# Learned estimates of DFT results for materials that may not exist

| Compound | Symmetry | Case | Method | Remark | Acceptor ionization energy (0/-1) [eV] |
|---|---|---|---|---|---|
| Al2 Ga1 O12 Ta1 V2 | #13 | vacancy on the O sublattice (v_O) | ML-DD-RSH-CAM | further charges may be stable | 3.77 |
| Ti2RhIrAs2 (titanium rhodium iridium arsenide) | #6 | As-site O (O_As) | ML-r2SCAN with HSE06 band edges | further charges may be stable | 0.49 |
| iridium diphosphide | #14 | vacancy on the Ir sublattice (V_Ir) | ML-r2SCAN with HSE06 band edges | further charges may be stable | 0.76 |
| SrIn2Se4 | Fddd | Mg on In's site | ML-r2SCAN+rVV10 with HSE06 band edges | further charges may be stable | 0.46 |
| B1 Ba3 O3 P1 | #194 | B-site Ge (Ge_B) | ML-r2SCAN with HSE06 band edges | further charges may be stable | 0.96 |
| BaCaSi (barium calcium silicide) | #62 | Ca-site Cr (Cr_Ca) | ML-r2SCAN with HSE06 band edges | further charges may be stable | 0.37 |
| WSe2 | P63/mmc | W vacancy | ML-r2SCAN+rVV10 with HSE06 band edges | further charges may be stable | 0.51 |
| S3 Se1 Si2 | #8 | Si-site Al (Al_Si) | ML-HSE06 | further charges may be stable | 0.79 |
| elemental silicon | #148 | Al substitutional (Al_Si) | ML-HSE06 | further charges may be stable | 0.05 |
| gallium(III) arsenate | #12 | Ga-site Mg (Mg_Ga) | ML-r2SCAN with HSE06 band edges | further charges may be stable | 1.46 |
| Ba5Sb4 | Cmce | Ge on Sb's site | ML-DD-RSH-CAM | further charges may be stable | 0.18 |
| beryllium monosulfide | #186 | vacancy on the Be sublattice (V_Be) | ML-HSE06 | further charges may be stable | 1.02 |
| CuGa2PSe2 | I-4m2 | Cu vacancy | ML-r2SCAN with HSE06 band edges | further charges may be stable | 0.06 |
| indium sesquioxide | #206 | In-site Mg (Mg_In) | ML-r²SCAN | further charges may be stable | 0.90 |
| PrVO4 | Pmc21 | Pr vacancy | ML-HSE06 | further charges may be stable; 4f levels left out | 1.52 |
| Li6BiSb (lithium bismuth antimonide) | #166 | Sb-site Ge (Ge_Sb) | ML-r2SCAN with HSE06 band edges | further charges may be stable | 0.08 |
| Sr2Zn2O2SeS | P3m1 | N on S's site | ML-r2SCAN with HSE06 band edges | further charges may be stable | 0.95 |
| Cu2MgSnTe4 (copper magnesium tin telluride) | #121 | Mg-site Li (Li_Mg) | ML-r2SCAN+rVV10 with HSE06 band edges | further charges may be stable | 0.04 |
| HfVN2 (hafnium vanadium nitride) | #141 | interstitial N (N_i) | ML-HSE06 | further charges may be stable | 0.92 |
| MgCdZn2Se4 (magnesium cadmium zinc selenide) | #121 | Se-site As (As_Se) | ML-DD-RSH-CAM | further charges may be stable | 1.46 |
| As1 Sc1 Te1 | #198 | vacancy on the As sublattice (V_As) | ML-HSE06 | further charges may be stable | 0.43 |
| Au2InGaS4 | I-4 | Ge on S's site | ML-DD-RSH-CAM | further charges may be stable | 0.95 |
| Ba1 O10 Sc2 Si3 | #11 | O-site N (N_O) | ML-HSE06 | further charges may be stable | 2.48 |
| Li2MgSiSe2S2 | P21 | Li vacancy | ML-HSE06 | further charges may be stable | 0.76 |
| Ca3 Mg1 O3 Te1 | #216 | antisite O on the Ca sublattice (O_Ca) | ML-r2SCAN+rVV10 with HSE06 band edges | further charges may be stable | 1.15 |
| BeSrSn2As4 (beryllium strontium tin arsenide) | #82 | vacancy on the As sublattice (V_As) | ML-DD-RSH-CAM | further charges may be stable | 0.33 |
| CaIn2P2 | P63/mmc | Si on P's site | ML-HSE06 | further charges may be stable | 0.01 |
| indium monophosphide | #186 | antisite In on the P sublattice (In_P) | ML-HSE06 | further charges may be stable | 0.93 |
| CdThN2 (cadmium thorium nitride) | #166 | Cd-site In (In_Cd) | ML-DD-RSH-CAM | further charges may be stable | 2.22 |
| Ag1 Al1 S1 Se1 | #24 | vacancy on the Ag sublattice (V_Ag) | ML-DD-RSH-CAM | further charges may be stable | 0.30 |
| AgIn2AsTe2 | I-4m2 | Ag vacancy | ML-r2SCAN+rVV10 with HSE06 band edges | further charges may be stable | 0.03 |
| LiPrO2 (lithium praseodymium oxide) | #14 | Pr-site Mg (Mg_Pr) | ML-DD-RSH-CAM | further charges may be stable; 4f levels left out | 1.58 |